{"compound": "NbB on 3C-SiC(001)", "method": "ML-r2SCAN with HSE06 band edges", "remark": "this method failed a lab check", "electron injection barrier [eV]": 0.49}
{"compound": "ScCu2Ga on In2AsP(110)", "method": "ML-r2SCAN with HSE06 band edges", "remark": "this method failed a lab check", "electron injection barrier [eV]": -0.29}